Estimates for ideal, clean interfaces

compound; theory; remark; work of separation [J m-2]
I4/mmm NbPd3(112) on I4/m Ti5Te4(100); estimated r²SCAN+rVV10; -; 1.51
tetragonal Ta5Si3 (101) deposited on monoclinic Ta2O5 (100); estimated r²SCAN+rVV10; this method failed a lab check: work of separation; 2.26
Pm-3m NiAl(110) on Cmce Ga(001); estimated r²SCAN+rVV10; -; 2.01
tetragonal TaAs (001) deposited on cubic Cu3NbSe4 (100); estimated r²SCAN+rVV10; this method failed a lab check: work of separation; 0.56
cubic AuZn (110) deposited on cubic RbI (110); estimated r²SCAN+rVV10; this method failed a lab check: work of separation; 0.41
C2/c ZrMo2O8(20-1) on P63/m AcCl3(10-10); estimated r²SCAN+rVV10; -; 0.77
marcasite-type NiSb2 (101) deposited on CaF2-type NiSi2 (111); estimated r²SCAN+rVV10; -; 1.53
cubic TiN (100) deposited on rhombohedral CuFeO2 (01-12); estimated r²SCAN+rVV10; this method failed a lab check: work of separation; 2.14
cubic TaN (100) deposited on orthorhombic KAs (001); estimated r²SCAN+rVV10; this method failed a lab check: work of separation; 0.41
Pm-3n V3Ge(110) on C2/m In2Si2O7(110); estimated r²SCAN+rVV10; this method failed a lab check: work of separation; 2.96
rock-salt NbN (100) deposited on rhombohedral NaRhO2 (10-14); estimated r²SCAN+rVV10; this method failed a lab check: work of separation; 2.65
MgCu2-type YPt2 (110) deposited on orthorhombic GdAlO3 (100); estimated r²SCAN+rVV10; this method failed a lab check: work of separation; 2.03